ML-r2SCAN+rVV10 gives La-P-O-N glass (cation ratio La:P = 79:21, N/(N+O) = 0.43) (remark: a learned potential made the glass) a ΔE_f of -2.66 eV per atom.

ML-r²SCAN predicts that non-crystalline Co–W–Zr (44 at.% Co, 35 at.% W and 21 at.% Zr) (remark: a learned potential made the glass) has a ΔE_f of 0.16 eV per atom.